crystal & space group & case & functional & remark & result \\
\hline
F-43m BeTe(110) on Immm Sr2PdO3(001) & - & - & ML-r2SCAN+rVV10 & this method failed a lab check & interfacial work of separation 0.29 J/m^2 \\
PdCu4BiAu6 & P2/c & - & ML-r²SCAN & - & estimated band gap E$_{g}$ 0.00 eV \\
Si$_{0.09375}$Ge$_{0.8125}$Sn$_{0.09375}$/Sn$_{0.0625}$Si$_{0.9375}$ on Si$_{0.75}$Ge$_{0.25}$(001) & - & - & ML-HSE06 + spin-orbit coupling & this method failed a lab check & valence-band offset (Si$_{0.09375}$Ge$_{0.8125}$Sn$_{0.09375}$ minus Si$_{0.9375}$Sn$_{0.0625}$) 0.90 eV \\
amorphous Ge39Sb19S27Se15 & - & - & ML-r2SCAN+rVV10 & a learned potential made the glass & E$_{form}$ -0.08 eV/atom \\
PbCa$_{2}$N$_{2}$ & P4$_{2}$/mbc & - & ML-r²SCAN & - & modulus of rigidity (G) 43.8 GPa \\
Ag$_{7}$S$_{4}$(211) & P$\bar{4}$3m & - & an ML model of the study of adsorption in HSE06 (starting from r2SCAN's structures) & - & adsorption energy E$_{ads}$ of H at the HSE06 level -0.53 eV \\
Lu4Hf3O12 & P-1 & Nb on Hf's site & ML-r2SCAN with HSE06 band edges & further charges may be stable & trap level E$_{t}$ − E$_{v}$ (+/0) 3.98 eV \\
iron & P6$_{3}$/mmc & manganese dissolved at low concentration & ML-r²SCAN & - & E$_{sol}$ relative to the pure solute element 0.17 eV \\
a-ZrO$_{2}$ with an AlLa overlayer & - & - & ML-r²SCAN & a learned potential made the glass & unrelaxed W$_{ad}$ 3.11 J/m^2 \\
GeMoF6 & R-3 & - & ML-HSE & - & high-frequency dielectric constant ε$_{∞}$ 2.74 \\
Ag & Fm-3m & dilute Ge solute & ML-r²SCAN & - & E$_{sol}$ relative to the pure solute element 0.46 eV \\
Zn$_{0.75}$Cd$_{0.25}$O/Al$_{0.75}$In$_{0.25}$N on GaN(10$\bar{1}$0) & - & - & ML-HSE06 + spin-orbit coupling & this method failed a lab check & conduction-band offset (In$_{0.25}$Al$_{0.75}$N minus Cd$_{0.25}$Zn$_{0.75}$O) 0.91 eV \\